Learned estimates of DFT results for materials that may not exist.

ML-r2SCAN gives the (102) surface of Bi₂O₃ (P2₁2₁2₁, no. 19) an ionization energy of 5.1 eV. ML-r²SCAN+rVV10 predicts that the (100) surface of ScInHfS5 (I41/amd) has an ionization energy of 6.2 eV. ML-r2SCAN predicts that the (310) surface of HfO₂ (I4/m, no. 87) has an ionization energy of 7.0 eV. ML-r2SCAN predicts that the (001) surface of Cu2MgGeTe4 (I-42m) has an ionization energy of 4.9 eV. ML-r²SCAN+rVV10 predicts that the (001) surface of CrSeBr (Pmmn, no. 59) has an ionization energy of 6.2 eV. ML-r2SCAN gives the (010) surface of Rb2GeP2 (Ibam) an ionization energy of 2.6 eV. ML-r²SCAN+U gives the (111) surface of La₂CdO₄ (Fd-3m, no. 227) an ionization energy of 4.0 eV. ML-r2SCAN gives the (100) surface of Mg2NbN3 (Ccc2) an ionization energy of 4.8 eV. ML-r2SCAN predicts that the (010) surface of InLiTe₂ (Pna2₁, no. 33) has an ionization energy of 5.8 eV. ML-r²SCAN+rVV10 gives the (110) surface of AgYZr2O6 (Pmc21) an ionization energy of 5.6 eV. ML-r2SCAN predicts that the (11-1) surface of Fe₂₄Ge₅SiO₄₈ (P2/m, no. 10) has an ionization energy of 6.3 eV. ML-r2SCAN predicts that the (201) surface of SO₂ (P4₂/mbc, no. 135) has an ionization energy of 8.0 eV. ML-r2SCAN gives the (20-1) surface of Y₅KS₈ (C2/m, no. 12) an ionization energy of 5.1 eV. ML-r2SCAN predicts that the (0001) surface of PdCaTeO₆ (P-31c, no. 163) has an ionization energy of 5.0 eV. ML-r2SCAN predicts that the (01-12) surface of SrHfN2 (R-3m) has an ionization energy of 2.7 eV. ML-r2SCAN predicts that the (001) surface of Ti2P2SO12 (P-1) has an ionization energy of 8.4 eV. ML-r2SCAN gives the (01-1) surface of Al₄PtCs₆Se₁₀ (P-1, no. 2) an ionization energy of 3.7 eV. ML-r²SCAN+rVV10 gives the (010) surface of MoRuIn₂Se₆ (P-1, no. 2) an ionization energy of 5.0 eV. ML-r²SCAN+rVV10 predicts that the (001) surface of In₂KTaSb₈ (P2, no. 3) has an ionization energy of 3.5 eV. ML-r2SCAN gives the (11-1) surface of Na2SiAsSe3 (Cc) an ionization energy of 4.8 eV. ML-r²SCAN+rVV10 predicts that the (10-14) surface of SrCN₂ (R-3m, no. 166) has an ionization energy of 4.5 eV. ML-r2SCAN gives the (100) surface of RhAl₃YGd₃O₁₂ (C2/m, no. 12) an ionization energy of 4.5 eV. ML-r2SCAN predicts that the (100) surface of NiK₂GeTe₄ (I-42m, no. 121) has an ionization energy of 5.1 eV. ML-r²SCAN+U predicts that the (010) surface of GeCOF₄ (Cc, no. 9) has an ionization energy of 8.6 eV. ML-r²SCAN+rVV10 gives the (102) surface of CdGa2SnAs4 (I-42m) an ionization energy of 5.1 eV. ML-r2SCAN predicts that the (111) surface of PrBa₂AsO₆ (Fm-3m, no. 225) (remark: 4f levels left out) has an ionization energy of 3.0 eV. ML-r2SCAN predicts that the (010) surface of TiBaTe₃ (Cmc2₁, no. 36) has an ionization energy of 4.5 eV. ML-r²SCAN+rVV10 gives the (010) surface of KTa3O8 (Cmcm) an ionization energy of 6.1 eV. ML-r2SCAN gives the (101) surface of Ag₂S (P2₁2₁2₁, no. 19) an ionization energy of 5.5 eV. ML-r²SCAN+U predicts that the (100) surface of Mn₃Co₂O₈ (C2/m, no. 12) has an ionization energy of 5.6 eV. ML-r²SCAN+rVV10 gives the (11-20) surface of Mg8ZnSe9 (P3m1) an ionization energy of 6.3 eV. ML-r2SCAN gives the (001) surface of Cd2As2O6 (C2/m) an ionization energy of 6.2 eV.